Estimated by a model fitted to DFT

formula	method	remark	result
hexagonal NbSi2(0001) with a hexagonal Co(0001) overlayer	estimated r2SCAN+rVV10	-	ideal work of separation (W_sep) 4.27 J/m²
orthorhombic NbB(001) with a tetragonal Mo2N(001) overlayer	estimated r2SCAN+rVV10	-	ideal work of separation (W_sep) 4.2 J/m²
trigonal CaIr2P2(10-10) with a cubic TiRu(100) overlayer	estimated r2SCAN+rVV10	this method failed a lab check: work of separation	ideal work of separation (W_sep) 3.19 J/m²
Ti(0001) on MgB-ended MgB2(10−14) (aluminium diboride structure)	estimated r2SCAN+rVV10	this method has passed no lab check, and failed one on pairs that react	separation work 3.83 J/m²
Li2SiO3(100) with a Pd(001) overlayer	estimated r2SCAN+rVV10	this method failed a lab check: a work of adhesion's change between two substrates	separation work 0.67 J/m²
orthorhombic CaCl2(010) with a cubic SrS(100) overlayer	estimated r2SCAN+rVV10	-	ideal work of separation (W_sep) 0.52 J/m²
rhombohedral RbSmS2(11-20) with a rhombohedral PtCoO2(0001) overlayer	estimated r2SCAN+rVV10	this method failed a lab check: work of separation	ideal work of separation (W_sep) 2.33 J/m²
rhombohedral KLaS2(10-14) with an orthorhombic Cu3PSe4(010) overlayer	estimated r2SCAN+rVV10	-	ideal work of separation (W_sep) 0.43 J/m²
cubic La(111) with a cubic YbHg(100) overlayer	estimated r2SCAN+rVV10	-	ideal work of separation (W_sep) 2.17 J/m²
cubic LiZn(100) with a cubic Ti3InN(100) overlayer	estimated r2SCAN+rVV10	-	ideal work of separation (W_sep) 3.01 J/m²
orthorhombic YGe(001) with an orthorhombic CrB4(100) overlayer	estimated r2SCAN+rVV10	-	ideal work of separation (W_sep) 3.69 J/m²
P6/mmm NdGa2(0001) on P-1 HfZrO4(110) [baddeleyite (110)]	estimated r2SCAN+rVV10	this method failed a lab check: work of separation	ideal work of separation (W_sep) 1.85 J/m²
tetragonal BaTe3(100) with an orthorhombic NiGe(101) overlayer	estimated r2SCAN+rVV10	this method failed a lab check: work of separation	ideal work of separation (W_sep) 1.33 J/m²
tetragonal LaOF(101) with a hexagonal YbSi2(11-20) overlayer	estimated r2SCAN+rVV10	this method failed a lab check: work of separation	ideal work of separation (W_sep) 1.18 J/m²
Pm-3m SrTl(110) on Pm-3m MgPd(111)	estimated r2SCAN+rVV10	-	ideal work of separation (W_sep) 2.07 J/m²
monoclinic HfSe3(101) with a cubic TbMg(100) overlayer	estimated r2SCAN+rVV10	this method failed a lab check: work of separation	ideal work of separation (W_sep) 3.45 J/m²